Predictions of a model fitted to DFT for possibly hypothetical materials (not simulated directly)

[ML-HSE06] Cs₂Tb₂SiGeO₈ in C2/c (remark: 4f levels left out): predicted Eg = 5.89 eV
[ML-r2SCAN+rVV10] Ce2Th5FeCoGe7 in R3m: ΔEf = -0.75 eV per atom